| compound | space group | case | functional | activation barrier for hopping [eV] |
|---|---|---|---|---|
| scandium mononitride | F4̄3m | vacancy-mediated Sc self-diffusion, ion charge: 3, path: the easiest | ML-r²SCAN on a learned potential's paths | 1.85 |
| Ba8Au4AsP3 | Pm-3m | P migration by the vacancy mechanism, path: the easiest | ML-r²SCAN+rVV10 on a learned potential's paths | 1.83 |
| lanthana | Ia3̄ | vacancy-mediated O self-diffusion, ion charge: -2, path: the easiest | ML-HSE06 on a learned potential's paths | 0.73 |
| Sr2MnO4 | I41/acd | Sr migration by the vacancy mechanism, charge: 2, path: the easiest | ML-r²SCAN+U on a learned potential's paths | 2.19 |